- WB (Cmcm): ML-r²SCAN shear modulus 206 GPa
- RbZr<sub>2</sub>Be<sub>3</sub>Cu<sub>3</sub>O<sub>9</sub> (C2/m): ML-r²SCAN bulk modulus 123 GPa